All values below are estimates from a machine-learned model of what the named method would give, not calculations or measurements. Some random noise has been added.

What does ML-estimated r2SCAN give for the interface segregation energy (lowest-energy interface site minus semiconductor bulk site) of substitutional Bi at the buried interface of W5Si3-covered Si(111) (remark: an idealized interface)? -0.76 eV.
Within the ML-estimated r2SCAN approximation, the segregation energy (energy change on moving the dopant from inside the semiconductor to its most stable interface site) for the Ir (fcc)/Si(111) interface with substitutional Bi (remark: an idealized interface) takes the value -1.3 eV.
Our ML-estimated r2SCAN estimate of the segregation energy (dopant energy at the best interface site minus that inside the semiconductor) for a single Ta interstitial at the interface that Si(001) forms with YH2 (remark: an idealized interface) is about -2.2 eV.
The short answer is that the ML-estimated r2SCAN energy of segregation (dopant at the optimal interface site minus dopant in the semiconductor) for an extra W atom between lattice sites at the interface that Ge(111) forms with NiSi (remark: an idealized interface) is -2.64 eV.
With exchange and correlation described by ML-estimated r2SCAN, the segregation energy per atom (most stable interface position minus a position inside the semiconductor) for an interface between Y0.8Al0.2O1.5 and Si(001) containing an extra Mn atom between lattice sites (remark: an idealized interface; a learned potential made the glass) is about -0.2 eV.
[ML-estimated r2SCAN] The bulk-to-interface transfer energy (dopant energy at the best interface site minus that in the semiconductor) for Bi occupying one Ge site sitting between the La film and the Ge(001) surface (remark: an idealized interface) is -2.1 eV.
Method: ML-estimated r2SCAN; property: interfacial segregation energy; structure: interstitial Ni where Er5Si3 meets SiGe(001) (remark: an idealized interface); value: -2.6 eV.
The ML-estimated r2SCAN result for the segregation energy (final minus initial energy as the dopant leaves the semiconductor interior for the best interface site) of Zn on the Si sublattice at the interface between YH2 (relaxed from COD 9009050) and Si(001) (remark: an idealized interface) is -1.4 eV.
